Rough figures, taken from calculations and perturbed at random.

The diffusional activation energy obtained with approximate r²SCAN for Zr migration by the vacancy mechanism in Rh (Fm-3m, fcc, on Rh's site, paired with a vacancy of Rh) is 3.94 eV.
The value we adopt for the approximate r²SCAN vacancy formation energy (E_vf) of gold-vacancy-assisted migration of gold-site indium in fcc Au (#225) is 0.1 eV.
Next is substitutional Sn on Si site 4 (3 Ti and 3 Si neighbors) in layer 2 of the a-Ti0.50Si0.50/Si interface (sample 16), where approximate HSE06 with spin–orbit coupling puts the ΔSBH for electrons at about -0.13 eV.
The short answer is that the approximate r²SCAN solute segregation energy ΔE_seg referenced to a bulk-like site in Si for an interstitial Cu atom at the Si0.75Ge0.25-on-Si(001) interface (1.69×10¹⁴ cm⁻²) (remark: the alloy is an ordered stand-in) is -0.09 eV.
The approximate r²SCAN energy at the Si site in bulk Si0.5Ge0.5 relative to the main interface site for substitutional Sb on Ge or Si sites at the Si0.5Ge0.5/Si(110) interface (1.19×10¹⁴ cm⁻²) (remark: the alloy is an ordered stand-in) is about 0.0 eV.
For a system consisting of Mg on Si's site next to a vacancy of C in 4H-SiC (P63mc) (remark: at or just beyond a band edge in HSE06), the approximate r²SCAN transition level ε(2+/+) measured from the VBM is about -0.12 eV.
The transition level ε(6+/4+) measured from the VBM obtained with approximate HSE for the C_O–Zr_Hf pair in m-HfO2 (remark: C_O–Zr_Hf(+6) has rearranged away from the named sites; C_O–Zr_Hf(+6) may not be converged) is 1.96 eV.
Applied to the Al_Sc–Zr_Sc pair in cubic Sc2O3, approximate r²SCAN gives the association energy for Al_Sc⁰ + Zr_Sc⁺ ⇌ (Al_Sc–Zr_Sc)⁺ (isolated defects minus complex) as about 0.04 eV.
Evaluating the CBO (InOCl − BiOCl) for a bilayer with InOCl on top of BiOCl with approximate r2SCAN+rVV10 with HSE06 band edges gives about 0.4 eV.
Estimated vacancy formation energy (E_vf) for Cu migration by the vacancy mechanism in Al (Fm-3m, fcc, on Al's site, paired with a vacancy of Al) (approximate r²SCAN): about 1.16 eV.
If approximate PBE0 is used for the B_Be–B_Be pair in wurtzite BeO, the resulting association energy for B_Be⁺ + B_Be⁺ ⇌ (B_Be–B_Be)²⁺ (isolated defects minus complex) is -1.05 eV.
The value we adopt for the approximate r²SCAN solute segregation energy ΔE_seg referenced to a bulk-like site in Ge of an interstitial H atom at the GaAs-on-Ge(001) interface (1.55×10¹⁴ cm⁻²) (remark: another sort of site lies lower) is about -0.1 eV.
